Compound  Symmetry  Method  Reflectance (650 nm) [%]
tungsten copper silicide (WCuSi2)  P6_3/mmc  ML-r2SCAN  46
VRu intermetallic  Cmmm  ML-r2SCAN  62
Zn2BBi4  I4/mmm  ML-r2SCAN+rVV10  69
La2Mn2As2Ru3  P2_13  ML-r2SCAN  53
HoPtAl intermetallic  Pnma  ML-r2SCAN  56
zirconium aluminum iron silicide (ZrAl10Fe7Si6)  C2/m  ML-r2SCAN  48
BaCa2Ni4  Immm  ML-r2SCAN  50
magnesium vanadium indium boride (Mg2VIn8B8)  P6/mmm  ML-r2SCAN  67
ZrTaIn3 intermetallic  Cm  ML-r2SCAN  55
magnesium palladium nickel antimonide (Mg2Pd4NiSb3)  P-4m2  ML-r2SCAN  58
CaZr4P5  R-3m  ML-r2SCAN  34
La2BaRh intermetallic  Fm-3m  ML-r2SCAN  50
scandium zirconium gallium carbide (ScZr2GaC)  P4/mmm  ML-r2SCAN  48
SnCr4Lu6GeC4  Pmmm  ML-r2SCAN  46
Nd2PdO4  I4/mmm  ML-r2SCAN  13
CsTa2  P63/mmc  ML-r2SCAN  46